Machine-learning estimates, not calculations

Pa(110) on top of Ta₂AlC(0001) by estimated r2SCAN+rVV10 → separation work 4.59 J/m^2
Hf₂Si(211) on top of Ag₂F(101̄0) by estimated r2SCAN+rVV10 → separation work 3.17 J/m^2
MoC(101̄1) on top of BaF₂(111) by estimated r2SCAN+rVV10 (remark: this method failed a lab check: work of separation) → separation work 1.05 J/m^2
CrN(100) on top of BaZnO₂(011̄2) by estimated r2SCAN+rVV10 → separation work 1.38 J/m^2
P63/mmc Ti(0001) on R-3m RbSmO2(10-14) by estimated r2SCAN+rVV10 (remark: this method failed a lab check: work of separation) → separation work 1.7 J/m^2
Pm-3m NbRh3(110) on Cmce BaB2Se6(001) by estimated r2SCAN+rVV10 (remark: this method failed a lab check: work of separation) → separation work 2.18 J/m^2
P63/mmc Ti2GaC(0001) on P63/mmc PtSb(10-10) by estimated r2SCAN+rVV10 → separation work 3.37 J/m^2
P3121 Te(10-10) on P-3m1 MgCl2(0001) by estimated r2SCAN+rVV10 → separation work 0.16 J/m^2